Surrogate-model predictions for possibly hypothetical materials (not simulated directly).

When nickel(100)/neodymium orthoborate (100) is calculated with ML-r²SCAN+rVV10 with HSE06 band edges (remark: this method failed a lab check; 4f levels left out), the n-type SBH is 2.73 eV.

When amorphous Zn61Ga22In14Zr3 oxide is calculated with ML-r²SCAN+rVV10 (remark: a learned potential made the glass), the ρ is 5.68 g/cm3.

We ran ML-r²SCAN on the largely disordered HfSr–a-ZrO2 interface (remark: a learned potential made the glass; this method failed a lab check) and found that its effective work function is 3.51 eV.

When the Bi3Pt–a-SiO2 interface is calculated with ML-r²SCAN (remark: a learned potential made the glass), the unrelaxed W_sep is 0.04 J m⁻².

When GaAs0.75P0.1875Sb0.0625/Zn0.5Mg0.5S0.875Te0.125 on GaAs(110) is calculated with ML-HSE06 + spin-orbit coupling (remark: this method failed a lab check), the valence band lineup (GaAs0.75P0.1875Sb0.0625 measured from Zn0.5Mg0.5S0.875Te0.125) is 1.40 eV.

We ran ML-r²SCAN on Mn and Mo on each other's sites in MoMnB3 (Cmcm) (charge: 0) and found that its close anti-site pair energy is 1.19 eV.

When CaAg2As2 (I4/mmm) is calculated with ML-GGA-PBEsol, the electron-phonon resistivity at 300 K is 39.2 μΩ·cm.

We ran ML-r²SCAN on a lanthanum dihydride contact to α-Ga2O3(0001) and found that its specific interfacial energy is -3.97 J m⁻².

When amorphous La62Ti18Mo13Ta7 oxide is calculated with ML-r²SCAN+rVV10 (remark: a learned potential made the glass), the elastic modulus is 82 GPa.

We ran ML-r²SCAN on MnTi3Te6 (R-3) and found that its formation energy is -0.79 eV per atom.

When the (101) surface of PtGa3 (C2/m) is calculated with ML-r²SCAN, the work function Φ is 4.37 eV.

We ran ML-r²SCAN on Co3BPd2BrO10 (P-1) and found that its bulk elastic modulus is 139 GPa.

We ran ML-r²SCAN+rVV10 on C14H20O5 (P21) and found that its m_h* is 12.3 m0.

When the cobalt disilicide (111)–monolayer indium monoselenide interface is calculated with ML-r²SCAN+rVV10, the unrelaxed work of adhesion is 0.32 J m⁻².

When Al0.5625Ga0.4375P/GaN0.375Sb0.625 on GaAs(001) is calculated with ML-HSE06 + spin-orbit coupling (remark: this method failed a lab check), the conduction band lineup (GaN0.375Sb0.625 measured from Al0.5625Ga0.4375P) is 0.19 eV.

When PrNi2Cu4 (P4/nmm) is calculated with ML-r²SCAN, the Drude plasma frequency is 3.80 eV.

When Si diffusion via vacancies in MgSi2 (R-3m) (path: the easiest) is calculated with ML-r²SCAN on a learned potential's paths, the migration energy is 0.26 eV.

We ran ML-r²SCAN on Ba2Al16Cr2AgAu3 (R3m) and found that its bulk elastic modulus is 79 GPa.

When the osmium(10-10)–monolayer antimonene interface is calculated with ML-r²SCAN+rVV10 with HSE06 band edges (remark: this method failed a lab check), the n-type SBH is 1.01 eV.

When In3FeO6 (R-3) is calculated with ML-DD-RSH-CAM with spin-orbit coupling, the estimated VBM–CBM gap is 3.97 eV.

When the barium oxide (110)/silver(001) interface is calculated with ML-r²SCAN+rVV10 with HSE06 band edges, the n-type SBH is 1.16 eV.

When amorphous P0.9Sc0.1O2.4 on Si is calculated with ML-r²SCAN with hybrid band edges (remark: a learned potential made the glass; this method failed a lab check), the electron injection barrier is 3.99 eV.

We ran ML-r²SCAN on HfMg2V8Al (P21/m) and found that its Drude plasma frequency is 1.69 eV.

When LiPtLaO4 (Imma) is calculated with ML-r²SCAN, the m_h* is 2.32 m0.

When Pr3TiMn2Sb3O16 (C2/c) is calculated with ML-r²SCAN+U (remark: without LO-TO splitting), the highest phonon wavenumber at q = 0 (without LO–TO splitting) is 747 cm^-1.

When amorphous Ti68Se17Ge15 oxide is calculated with ML-r²SCAN with HSE06's shift (remark: a learned potential made the glass; this method failed a lab check), the estimated Tauc-plot optical bandgap is 4.04 eV.

We ran ML-HSE on W at the U position in Sr2ScUS6 (P21/c) (remark: further charges may be stable) and found that its ε(+/0) − E_v is 1.41 eV.

When the CdZnTe2(100) [zincblende (110)]/cubic carbon(110) interface is calculated with ML-r²SCAN+rVV10 with HSE06 band edges, the valence band lineup (CdZnTe2 measured from C) is 0.23 eV.

When the (001) surface of (C3AsN3ClF7)(C3AsN3F8)3 (P1) is calculated with ML-r²SCAN+rVV10, the surface energy is 0.09 J m⁻².

When BiZnSbTeO8 (P2) is calculated with ML-r²SCAN, the bulk elastic modulus is 140 GPa.

We ran ML-r²SCAN with HSE06 band edges on a vacant Sr site in BaSr2SnO5 (Immm) (remark: further charges may be stable) and found that its ε(0/-) − E_v is 0.86 eV.

When Mg14NbSn (Amm2) is calculated with ML-HSE, the estimated VBM–CBM gap is 0.00 eV.